Surrogate-model predictions for possibly hypothetical materials

monoclinic Rb2FeF5 (C2/m) by ML-r2SCAN+U and HSE06 => εs 6.9
monoclinic Mg2N3 (C2/m), magnesium vacancy diffusion, ion charge: 2, path: the easiest by ML-HSE06 on a learned potential's paths => Em 1.06 eV